Compound  Space group  Case  Method  Result
C30H28Ca2N6O10 (001) surface  P-1, triclinic  from the bulk band edges  ML-r2SCAN+rVV10  ionization energy 5.74 eV
Al2PbSe2S2  C2/c, monoclinic  -  ML-r2SCAN+rVV10  electron effective mass 0.61 m_e